1. PbGe4O9 (space group Cm): ML-DD-RSH-CAM with spin-orbit coupling predicted band gap 6.39 eV
2. a-Ga19As38Te43: ML-r2SCAN with HSE06's shift (remark: a learned potential made the glass; this method failed a lab check) predicted Tauc gap 0.79 eV
3. BaSn2 (space group P-3m1), (10-11) slab: ML-r2SCAN+rVV10 surface energy 0.65 J/m2
4. NaCuCoF6 (space group C2/c): ML-r2SCAN+U (remark: without LO-TO splitting) top optical phonon 547 cm-1
5. TiAl (101)/WO3 (001) (monoclinic tungsten trioxide structure): ML-r2SCAN+rVV10 (remark: this method failed a lab check) work of separation 2.30 J/m²
6. Pnma Sr3SiO (100) with a Pm-3m Mg3NF3 (100) overlayer: ML-r2SCAN+rVV10 (remark: this method failed a lab check) work of separation 0.70 J/m²
7. LuVO3 perovskite, (1 2 1) slab: ML-r2SCAN adsorption energy of CH3 by r2SCAN 0.17 eV
8. Cu3VO4 (space group P-43m), temperature: 300: ML-r2SCAN+rVV10 mean lattice thermal conductivity with one isotope of each element at 300 K by the Boltzmann equation in r2SCAN 2.40 W/(m K)
9. amorphous 30Ta2O5·23.8In2O3·46.2ZnO: ML-r2SCAN+rVV10 (remark: a learned potential made the glass) Young's modulus 99 GPa
10. InScO3 (space group Pnma), V_O: ML-HSE06 (remark: further charges may be stable) transition level above valence band (+1/0) 3.15 eV
11. Li2MgF4 (space group P4122): ML-r2SCAN hole mass 11.7 m_e
12. nickel containing dissolved zirconium at 750 kelvin: ML-r2SCAN free energy of segregation to grain boundaries -1.12 eV
13. Ti3MoN6 (space group R3): ML-r2SCAN energy of formation -1.18 eV/atom
14. ordered K0.25Na0.75Li3SiO4 (space group I4/m): ML-r2SCAN energy of formation -2.50 eV/atom
15. KSrCuBr4 (space group P21/m): ML-r2SCAN+rVV10 (remark: without LO-TO splitting) top optical phonon 193 cm-1
16. MgGa2TeS6 (space group C2/c), interstitial S (S_i) diffusion, path: the easiest: ML-HSE06 on a learned potential's paths migration barrier 0.69 eV
17. amorphous In76Sn19As5 alloy: ML-r2SCAN with HSE06's shift (remark: a learned potential made the glass; this method failed a lab check) predicted Tauc gap 0.71 eV
18. GaN (0001)–ScPt3 interface: ML-r2SCAN with HSE06 band edges (remark: this method failed a lab check) electron barrier 1.52 eV
19. gold containing dissolved tin at 450 kelvin: ML-r2SCAN free energy of segregation to grain boundaries -0.35 eV
20. LaHg6Nb4 (space group P-6m2): ML-r2SCAN plasma frequency 2.82 eV
21. Fm-3m LaS(100) on P63mc Ru7B3(0001): ML-r2SCAN+rVV10 (remark: this method failed a lab check) work of separation 2.91 J/m²
22. Ag4MnMo2Bi8O24 (space group P1): ML-r2SCAN+U mean electron mass 6.4 m_e
23. SrSmMgNbO6 (space group Pc), (010) surface: ML-r2SCAN (remark: 4f levels left out) ionization energy 6.18 eV
24. Sr6Y4Cu5Ag20 (space group P-1): ML-r2SCAN plasma frequency 3.19 eV